These calculated values have been blurred a little, so none is exact.

Entry for a F$_\text{O}$-Si$_\text{Hf}$ pair in HfO$_4$Zr (No. 7, ordered arrangement of the alloy atoms) (remark: some electrons of F_O–Si_Hf(-2) may be the host's own; some electrons of F_O–Si_Hf(-3) may be the host's own): approximate PBE0 transition level above valence band (-2/-3) = about 6.04 eV.
Note that the approximate r²SCAN vacancy formation energy for Ta migration by the vacancy mechanism in Ru (P63/mmc, hcp, on Ru's site, paired with a vacancy of Ru) is about 2.54 eV.
Within approximate r²SCAN+rVV10, the work of separation for the GaAs(110)/hexagonal Si$_3$N$_4$(10$\bar{1}$0) interface comes to about 1.75 J/m².
The transition level above valence band (0/-1) for a Zn$_\text{Ga}$-F$_\text{i}$ pair in wurtzite GaN (No. 186) (remark: Zn_Ga–F_i can rearrange into a lower defect), according to approximate HSE, is 1.3 eV.
The short answer is that the approximate HSE06 with spin–orbit coupling hole barrier from the first layer into the second for the Hg$_{0.1875}$Cd$_{0.8125}$S$_{0.875}$Te$_{0.125}$/InAs$_{0.25}$P$_{0.625}$Sb$_{0.125}$ heterojunction, (110) orientation, at the in-plane lattice constant of InAs is -0.7 eV.
Within approximate dielectric-dependent hybrid with spin–orbit coupling, the electron barrier from the first layer into the second for the β-Al$_{1.25}$In$_{0.5}$Ga$_{0.25}$O$_3$/β-Ga$_2$O$_3$ heterojunction, (001) orientation, at the in-plane lattice constant of β-Ga$_2$O$_3$ comes to -0.42 eV.
Our approximate HSE estimate of the transition level below conduction band (0/-1) for a Mg$_\text{Ga}$-V$_\text{Ga}$ pair in wurtzite GaN (remark: the host may rearrange around Mg_Ga–v_Ga(0); Mg_Ga–v_Ga can rearrange into a lower defect) is 2.35 eV.
For the Be-for-Al or Be-for-Ga substitution at the heterointerface of AlAs on (001)-oriented GaAs (1.56×10¹⁴/cm²), approximate HSE gives the segregation energy (from the interior of GaAs) as 0.1 eV.
When vacancy-assisted diffusion of substitutional indium on yttrium sites in O$_3$Y$_2$ (No. 206, bixbyite, charge state -3) is treated with approximate HSE, the migration barrier (in all three dimensions) is about 2.60 eV.
Density functional theory with approximate HSE puts the migration barrier (within the (1 1 0) plane) for vacancy-assisted diffusion of substitutional yttrium on germanium sites in GeO$_2$ (No. 136, rutile, charge state -5) (remark: The guest and the vacancy have formal charges of one sign, so they may repel, and be kept together only by the definition) at about 2.3 eV.
Here the transition level below conduction band (0/-2) for O on P's site next to O on P's site in zinc-blende GaP (F-43m) (remark: the host may rearrange around O_P–O_P(0)) is given by approximate HSE as about 0.5 eV.
